monoclinic CoPtSb6 [C2/m] by ML-r2SCAN+rVV10 -> plasma frequency 2.44 eV
orthorhombic La2Sc4V6Si12W3 [Pnma] by ML-r2SCAN -> plasma frequency 1.46 eV
trigonal Mo2PIrPd6Rh [P-3m1] by ML-r2SCAN -> plasma frequency 4.28 eV
TiV2Ga3 [Cmmm] by ML-r2SCAN -> plasma frequency 3.53 eV